Machine-learning estimates for known or invented materials (not first-principles results):

Compound  Symmetry  Case  Theory  ΔE_CH<sub>3</sub>* (RPBE) [eV]
CeRh<sub>2</sub>Ge<sub>2</sub>  I4/mmm  (001) surface  ML-RPBE  0.74